Task: estimate the ML-hybrid DFT (HSE06) result for Cs₂AlOHF₅ (P-1).
Answer: predicted bandgap energy 7.01 eV

Q: What does ML-hybrid DFT (HSE06) give for YPO₄ (yttrium orthophosphate) (P4₂/m)?
A: The predicted bandgap energy is 7.29 eV.

Q: What does ML-G0W0 with spin-orbit coupling give for Sr₈SiSnBr₈ (C2/m)?
A: The predicted bandgap energy is 1.47 eV.

Task: estimate the ML-HSE06 with spin-orbit coupling result for Bi2CuO4 (I4/mmm).
Answer: predicted bandgap energy 1.52 eV

Q: What does ML-hybrid DFT (HSE06) give for ordered FrI₀.₃₇₅Cl₀.₆₂₅ (R-3m)?
A: The predicted bandgap energy is 4.61 eV.

Q: What does ML-hybrid DFT (HSE06) give for Ni₃Ti₂Ru(AsO₄)₆ (R3)?
A: The predicted bandgap energy is 2.15 eV.

Q: What does ML-GW (G0W0@HSE06) give for ordered CdSe₀.₂S₀.₈ (I-4)?
A: The predicted bandgap energy is 2.53 eV.

Q: What does ML-hybrid DFT (HSE06) give for KBI₄ (P2₁/c)?
A: The predicted bandgap energy is 3.86 eV.

Q: What does ML-hybrid DFT (HSE06) give for Al4GaCu3PbO10 (C2221)?
A: The predicted bandgap energy is 2.98 eV.

Task: estimate the ML-hybrid DFT (HSE06) result for Bi4Ge5O14(BO3)F (P1).
Answer: predicted bandgap energy 4.76 eV

Task: estimate the ML-hybrid DFT (HSE06) result for ZnGaSe₂ (Cmc2₁).
Answer: predicted bandgap energy 1.95 eV

Q: What does ML-hybrid DFT (HSE06) give for LiY₇Cd₂GaRu₂Se₆ (Pc)?
A: The predicted bandgap energy is 0.00 eV.

Task: estimate the ML-hybrid DFT (HSE06) result for Ba₂AlAg₂AsSe₆ (C2/m).
Answer: predicted bandgap energy 1.55 eV

Task: estimate the ML-DD-r²SCANH with spin-orbit coupling result for InTa(PO₄)₂ (C2/m).
Answer: predicted bandgap energy 5.14 eV

Task: estimate the ML-hybrid DFT (HSE06) result for Ni₂SnTe (P-6m2).
Answer: predicted bandgap energy 0.00 eV

Q: What does ML-hybrid DFT (HSE06) give for TlYTa₂O₈ (P3m1)?
A: The predicted bandgap energy is 3.48 eV.

Task: estimate the ML-GW (G0W0@r²SCAN) result for BaPbFeNbO₆ (P2₁/c).
Answer: predicted bandgap energy 2.75 eV

Task: estimate the ML-hybrid DFT (HSE06) result for TlPbSnTaO₆ (R3m).
Answer: predicted bandgap energy 3.00 eV

Q: What does ML-hybrid DFT (HSE06) give for TiTcCoSb (P321)?
A: The predicted bandgap energy is 0.00 eV.

Task: estimate the ML-hybrid DFT (HSE06) result for O₅Nb₄ (I-43m).
Answer: predicted bandgap energy 0.06 eV

Task: estimate the ML-hybrid DFT (HSE06) result for K₃Y₂TlAg₂Cl₁₂ (P2₁/c).
Answer: predicted bandgap energy 4.92 eV

Q: What does ML-hybrid DFT (HSE06) give for CdTi(PO₄)₂ (C2/m)?
A: The predicted bandgap energy is 4.04 eV.

Q: What does ML-hybrid DFT (HSE06) give for Bi2SiO5 (P4mm)?
A: The predicted bandgap energy is 3.08 eV.

Task: estimate the ML-DD-r²SCANH with spin-orbit coupling result for CdCuAs₂PdO₉ (P-31m).
Answer: predicted bandgap energy 3.14 eV

Task: estimate the ML-hybrid DFT (HSE06) result for KLiPaTe₃ (Cmcm).
Answer: predicted bandgap energy 2.15 eV

Q: What does ML-hybrid DFT (HSE06) give for AgTeSeF (P4/nmm)?
A: The predicted bandgap energy is 0.00 eV.

Task: estimate the ML-DD-RSH-CAM with spin-orbit coupling result for LaCeLuP₄N₁₀ (C2).
Answer: predicted bandgap energy 2.44 eV

Task: estimate the ML-hybrid DFT (HSE06) result for Ga₆SeO₁₂ (P1).
Answer: predicted bandgap energy 3.29 eV

Q: What does ML-hybrid DFT (HSE06) give for Rb3K4NaBr8 (R-3m)?
A: The predicted bandgap energy is 5.52 eV.

Task: estimate the ML-hybrid DFT (HSE06) result for YTe₃ (yttrium tritelluride) (P-42₁m).
Answer: predicted bandgap energy 0.00 eV

Task: estimate the ML-hybrid DFT (HSE06) result for UNb₃F₁₀ (P-1).
Answer: predicted bandgap energy 1.41 eV

Task: estimate the ML-hybrid DFT (HSE06) result for α-cadmium chromate.
Answer: predicted bandgap energy 3.58 eV